Estimated by a model fitted to DFT

| formula | functional | work of separation [J/m2] |
|---|---|---|
| Pnma Co2Si(101) on Cmcm YSi(111) | ML-r2SCAN+rVV10 | 3.43 |
| Pm-3m ScRh3(110) on Im-3m Nb(110) | ML-r2SCAN+rVV10 | 5.11 |
| RuP₂(101) on top of BiInO₃(110) | ML-r2SCAN+rVV10 | 1.31 |
| NiGe(001) on top of ScRh₃(110) | ML-r2SCAN+rVV10 | 4.06 |